Rough figures, taken from calculations and perturbed at random

{"formula": "monoclinic HfO2", "case": "copper–strontium defect pair (Cu_{i}–Sr_{Hf})", "xc": "approximate DFT-HSE06", "remark": "the host may rearrange around Sr_Hf–Cu_i(-3)", "Eb for Sr_{Hf}[2-] + Cu_{i}[-] ⇌ (Sr_{Hf}-Cu_{i})[3-] (energy released on pairing) [eV]": 0.17}